Machine-learning estimates for possibly hypothetical materials (not first-principles results).

compound, space group, theory, electronic band gap at the r2SCAN level without SOC [eV]
KBr, "Fm-3m, #225", ML-r2SCAN meta-GGA, 5.2